amorphous Zr54Hf23Al12Ti11 oxide
functional: ML-r²SCAN+rVV10
remark: a learned potential made the glass
mass density (ρ): 6.10 g cm⁻³

a-Ge–Sb–Te–Se (19 at.% Ge, 24 at.% Sb, 21 at.% Te and 36 at.% Se)
functional: ML-r²SCAN+rVV10
remark: a learned potential made the glass
mass density (ρ): 5.22 g cm⁻³

amorphous Zr51Ti34W15 oxide
functional: ML-r²SCAN+rVV10
remark: a learned potential made the glass
mass density (ρ): 5.26 g cm⁻³

a-Bi–As–Te–Se (18 at.% Bi, 6 at.% As, 35 at.% Te and 41 at.% Se)
functional: ML-r²SCAN+rVV10
remark: a learned potential made the glass
mass density (ρ): 5.61 g cm⁻³

amorphous hafnium strontium lutetium oxide (Sr/(Hf+Sr+Lu) = 0.18, Lu/(Hf+Sr+Lu) = 0.03)
functional: ML-r²SCAN+rVV10
remark: a learned potential made the glass
mass density (ρ): 8.47 g cm⁻³

a-B-Si-O-N (cation ratio B:Si = 67:33, N/(N+O) = 0.11)
functional: ML-r²SCAN+rVV10
remark: a learned potential made the glass
mass density (ρ): 2.05 g cm⁻³

amorphous Ag95Y5 oxynitride with 25% N
functional: ML-r²SCAN+rVV10
remark: a learned potential made the glass
mass density (ρ): 7.65 g cm⁻³

amorphous Al67Mg17Nb16 oxide
functional: ML-r²SCAN+rVV10
remark: a learned potential made the glass
mass density (ρ): 3.55 g cm⁻³

a-Si-La-Na-O-N (cation ratio Si:La:Na = 45:31:24, N/(N+O) = 0.45)
functional: ML-r²SCAN+rVV10
remark: a learned potential made the glass
mass density (ρ): 4.27 g cm⁻³

a-Al-Si-O-N (cation ratio Al:Si = 52:48, N/(N+O) = 0.08)
functional: ML-r²SCAN+rVV10
remark: a learned potential made the glass
mass density (ρ): 2.73 g cm⁻³

Mg–Ni–Nb metallic glass (54 at.% Mg, 35 at.% Ni and 11 at.% Nb)
functional: ML-r²SCAN
remark: a learned potential made the glass
mass density (ρ): 4.30 g cm⁻³

amorphous Hf72Mo28 oxynitride with 27% N
functional: ML-r²SCAN+rVV10
remark: a learned potential made the glass
mass density (ρ): 8.57 g cm⁻³

amorphous Ga34Al51Co15
functional: ML-r²SCAN
remark: a learned potential made the glass
mass density (ρ): 4.87 g cm⁻³

Ni–Na–Y–Co metallic glass (52 at.% Ni, 22 at.% Na, 20 at.% Y and 6 at.% Co)
functional: ML-r²SCAN
remark: a learned potential made the glass
mass density (ρ): 5.32 g cm⁻³

amorphous Sb23Se77
functional: ML-r²SCAN+rVV10
remark: a learned potential made the glass
mass density (ρ): 4.86 g cm⁻³

amorphous titanium tellurium oxide (Ti0.89Te0.11O2)
functional: ML-r²SCAN+rVV10
remark: a learned potential made the glass
mass density (ρ): 4.13 g cm⁻³

amorphous Si56Ca44 oxide
functional: ML-r²SCAN+rVV10
remark: a learned potential made the glass
mass density (ρ): 2.75 g cm⁻³

a-ZnLaInOx (Zn:La:In = 49:34:17)
functional: ML-r²SCAN+rVV10
remark: a learned potential made the glass
mass density (ρ): 6.12 g cm⁻³

amorphous Si60Zr28Ca12 oxynitride with 55% N
functional: ML-r²SCAN+rVV10
remark: a learned potential made the glass
mass density (ρ): 3.69 g cm⁻³

amorphous Hf96Al4 oxide
functional: ML-r²SCAN+rVV10
remark: a learned potential made the glass
mass density (ρ): 9.35 g cm⁻³

amorphous Zr48Hf33Pb19 oxide
functional: ML-r²SCAN+rVV10
remark: a learned potential made the glass
mass density (ρ): 7.35 g cm⁻³

amorphous In89Ni11 oxide
functional: ML-r²SCAN+rVV10
remark: a learned potential made the glass
mass density (ρ): 6.82 g cm⁻³

amorphous Hf56Sn14Se15Te15
functional: ML-r²SCAN+rVV10
remark: a learned potential made the glass
mass density (ρ): 10.73 g cm⁻³

amorphous Ge21Te71Se8
functional: ML-r²SCAN+rVV10
remark: a learned potential made the glass
mass density (ρ): 5.33 g cm⁻³